Estimates, from a fitted model

ML-estimated work function [eV]:
potassium indium silver selenide KIn2AgSe4, 4.5
F, 6.5
P63mc BiTe0.99Se0.01Cl, 5.4
B3N, 4.7
lanthanum strontium boride La0.07Sr0.93B6, 3.0
manganese nitride Mn5N2, 3.8
rubidium silver bismuth selenide Rb5Ag10BiSe9, 4.3
intermetallic Pd7Cu, 5.2
Ce3Zr2Si4Ni4, 3.5
lanthanum strontium boride La0.36Sr0.64B6, 2.6
CeB5.27Mg0.93, 2.7
CuBi(AsS3)2, 5.3
HgH4C2IN5, 5.2
intermetallic GdFe3Ni, 3.8
europium tin sulfide EuSnS2 (Pnma), 3.8
gadolinium tin germanide GdSn1.75Ge0.25 (Cmcm), 4.0